Calculated results with some random noise added

[approximate HSE06] monoclinic HfO2, Sn_Hf-O_i associate: binding energy (positive if they attract) (Sn_Hf(0) + O_i(+1) → Sn_Hf–O_i(+1)) = -0.12 eV
[approximate HSE06] InGaZnO4 [#10], Ga_Zn-Zn_Ga associate, alloy with ordered site occupancy: binding energy (positive if they attract) (Fermi level at the valence band's top) = 0.28 eV
[approximate HSE06] 4H-SiC, C_Si-O_C associate: binding energy (positive if they attract) (C_Si(0) + O_C(+1) → C_Si–O_C(+1)) = 2.65 eV